Predictions of a model fitted to DFT for known or invented materials (not calculations):

[ML-r2SCAN+rVV10] Im-3m Li(110) on Pnna GeAsSe(001) (remark: this method failed a lab check): work per unit area to separate the interface into two free surfaces = 1.54 J/m^2
[ML-r2SCAN+rVV10] Pm-3m TiRe(100) on P4/nmm AgLaOS(102) (remark: this method failed a lab check): work per unit area to separate the interface into two free surfaces = 2.65 J/m^2
[ML-r2SCAN+rVV10] F-43m BN(111)B on P63mc AlN(11-20) (remark: this method failed a lab check): work per unit area to separate the interface into two free surfaces = 3.42 J/m^2
[ML-r2SCAN+rVV10] P63/mmc Zr2InN(0001) on Immm Na2PtO2(001) (remark: this method failed a lab check): work per unit area to separate the interface into two free surfaces = 1.40 J/m^2
[ML-r2SCAN+rVV10] SiO2(001) [P41212] on top of cubic antiperovskite Ca3PN(110) (remark: this method failed a lab check): work per unit area to separate the interface into two free surfaces = 2.53 J/m^2
[ML-r2SCAN+rVV10] fcc Cu(111) on top of rock-salt LiF(100) (remark: this method failed a lab check): work per unit area to separate the interface into two free surfaces = 0.40 J/m^2
[ML-r2SCAN+rVV10] cubic SrTe(100) on top of cubic CaS(100) (remark: this method failed a lab check): work per unit area to separate the interface into two free surfaces = 0.53 J/m^2
[ML-r2SCAN+rVV10] rhombohedral KLaO2(0001) on top of hexagonal WS2(0001) (remark: this method failed a lab check): work per unit area to separate the interface into two free surfaces = 0.29 J/m^2